Properties predicted by machine learning (not first-principles results):

With ML-HSE06 hybrid DFT, we obtain for a (10-10)-oriented trigonal rubidium nickel palladium sulfide Rb2Ni2PdS4 surface (P31c) (from the bulk band edges) an ionization energy of 4.6 eV.